Surrogate-model predictions.

1. MAX-phase Hf2GeC: ML-r2SCAN meta-GGA plasma frequency along the direction where it is lowest 4.52 eV